Properties predicted by machine learning for materials that may not exist (not simulated directly)

Crystal	Space group	Case	Method	Energy of formation [eV]
FeRuO4	P2/c	neutral Vac(Fe) defect, Fe-rich	ML-r2SCAN+U	6.39
K4Cu3Ni3Th2O16	Cm	neutral O vacancy, O-rich	ML-DFT (r2SCAN)	0.27
TaNiSe	Pnma	neutral Vac(Se) defect, Se-rich	ML-DFT (r2SCAN)	2.49
KVHSe2O7	P2_1/m	neutral Va(O) defect, O-rich	ML-r2SCAN+U	2.31
BaZnAsF	P4/nmm	neutral Vac(Zn) defect, Zn-rich	ML-DFT (r2SCAN)	1.67
Ca3BiI3	I4_132	neutral Vac(I) defect, I-rich	ML-r2SCAN+rVV10	3.74
Mg3In6SeS9	P-4m2	neutral Vac(S) defect, S-rich	ML-r2SCAN+rVV10	2.29
Pa4VCu9Ni	P-1	neutral Va(Ni) defect, Ni-rich	ML-DFT (r2SCAN)	1.68